Estimates for ideal, clean interfaces

- tetragonal AlGaAs₂ (001) [zincblende (100)]/tetragonal LaOF (001) stack: estimated r2SCAN+rVV10 ideal work of separation (W_sep) 0.94 J m⁻²
- cubic PbTe (100)/orthorhombic K₂S₃ (010) stack: estimated r2SCAN+rVV10 ideal work of separation (W_sep) 0.39 J m⁻²
- LaScO₃ (010)/Fe (110) interface: estimated r2SCAN+rVV10 (remark: this method failed a lab check: a work of adhesion's change between two substrates) separation work 1.68 J m⁻²
- tetragonal V₃B₂ (110)/hexagonal Be (101̄1) stack: estimated r2SCAN+rVV10 ideal work of separation (W_sep) 4.42 J m⁻²
- cubic MgAu (110)/orthorhombic InI (010) stack: estimated r2SCAN+rVV10 (remark: this method failed a lab check: work of separation) ideal work of separation (W_sep) 0.75 J m⁻²
- Pnma Pd3B(001) on Pnma LaFeO3(100): estimated r2SCAN+rVV10 (remark: this method failed a lab check: work of separation) ideal work of separation (W_sep) 1.8 J m⁻²
- TiO₂ (100) [P4₂/mnm]/cubic ScNiSb (110) stack: estimated r2SCAN+rVV10 ideal work of separation (W_sep) 1.24 J m⁻²
- PtSi (111)/Rh (111) interface: estimated r2SCAN+rVV10 (remark: this method has passed no lab check, and failed one on pairs that react) separation work 3.84 J m⁻²
- monoclinic Ni₃Sn₄ (100)/cubic V₃Si (111) stack: estimated r2SCAN+rVV10 ideal work of separation (W_sep) 3.73 J m⁻²
- tetragonal SnO (001)/orthorhombic Ge₂ON₂ (110) stack: estimated r2SCAN+rVV10 ideal work of separation (W_sep) 0.98 J m⁻²
- cubic ScRh₃ (111)/cubic ScNi₂ (111) stack: estimated r2SCAN+rVV10 ideal work of separation (W_sep) 4.27 J m⁻²
- orthorhombic YF₃ (010)/tetragonal CuAlS₂ (110) stack: estimated r2SCAN+rVV10 ideal work of separation (W_sep) 0.44 J m⁻²
- cubic ZrIr₃ (111)/orthorhombic Ni₂Si (001) stack: estimated r2SCAN+rVV10 ideal work of separation (W_sep) 4.65 J m⁻²
- P63/mmc Os(10-11) on P4/mmm TaRu(110): estimated r2SCAN+rVV10 ideal work of separation (W_sep) 6.16 J m⁻²
- Pm-3m YbPd(111) on Pnnm FeP2(101): estimated r2SCAN+rVV10 (remark: this method failed a lab check: work of separation) ideal work of separation (W_sep) 2.87 J m⁻²
- cubic RuAl (100)/cubic TbMg (100) stack: estimated r2SCAN+rVV10 ideal work of separation (W_sep) 4.31 J m⁻²
- cubic LuS (100)/hexagonal Nb₄AlC₃ (0001) stack: estimated r2SCAN+rVV10 ideal work of separation (W_sep) 2.34 J m⁻²
- tetragonal LaSF (001)/orthorhombic ScAlN₂ (110) [wurtzite (10-10)] stack: estimated r2SCAN+rVV10 ideal work of separation (W_sep) 1.01 J m⁻²
- monoclinic ZrTe₃ (001)/cubic ScPd₃ (100) stack: estimated r2SCAN+rVV10 ideal work of separation (W_sep) 1.95 J m⁻²
- cubic Nb (100)/monoclinic Nb₂Se₃ (101̄) stack: estimated r2SCAN+rVV10 ideal work of separation (W_sep) 2.55 J m⁻²
- hexagonal Be (0001)/hexagonal Pt₂B (0001) stack: estimated r2SCAN+rVV10 ideal work of separation (W_sep) 4.03 J m⁻²
- CuAu(101) on NiSi(111) (MnP structure): estimated r2SCAN+rVV10 (remark: this method has passed no lab check, and failed one on pairs that react) separation work 2.66 J m⁻²
- hexagonal Lu (0001)/orthorhombic Ti₃B₄ (001) stack: estimated r2SCAN+rVV10 ideal work of separation (W_sep) 2.87 J m⁻²
- tetragonal NbAs (101)/tetragonal AgGaS₂ (110) stack: estimated r2SCAN+rVV10 (remark: this method failed a lab check: work of separation) ideal work of separation (W_sep) 1.73 J m⁻²